Estimated by a model fitted to DFT

ML-predicted r²SCAN+rVV10 run on CaHI(001) (P4/nmm) covered by Fe2B(001) (I4/mcm) (remark: this method failed a lab check: work of separation) finished: work of separation per unit area = 0.3 J m-2
ML-predicted r²SCAN+rVV10 run on Ge2As2Te5(0001) (P-3m1) covered by WS2(0001) (P63/mmc) finished: work of separation per unit area = 0.29 J m-2
ML-predicted r²SCAN+rVV10 run on Fm-3m Ir(111) on Fd-3m Bi2Ir2O7(100) finished: work of separation per unit area = 1.81 J m-2
ML-predicted r²SCAN+rVV10 run on BaHCl(001) (P4/nmm) covered by ZrO2(111) (Fm-3m) finished: work of separation per unit area = 0.52 J m-2
ML-predicted r²SCAN+rVV10 run on Cr3Si(111) (Pm-3n) covered by CoGe2(110) (Cmce) finished: work of separation per unit area = 4.68 J m-2
ML-predicted r²SCAN+rVV10 run on NbGa3(101) (I4/mmm) covered by Nb(100) (Im-3m) finished: work of separation per unit area = 3.94 J m-2
ML-predicted r²SCAN+rVV10 run on P21/m Ta2Se3(10-1) on C2/c ZnSiO3(110) (remark: this method failed a lab check: work of separation) finished: work of separation per unit area = 0.65 J m-2
ML-predicted r²SCAN+rVV10 run on CaO2H2(0001) (P-3m1) covered by YNi2(100) (Fd-3m) (remark: this method failed a lab check: work of separation) finished: work of separation per unit area = 1.07 J m-2